Approximate values from a learned model for possibly hypothetical materials (not calculations).

Q: What does ML-r2SCAN meta-GGA give for monoclinic Zn4Ga15Si6Au3 (C2/m)?
A: The plasma energy ħω_p is 3.99 eV.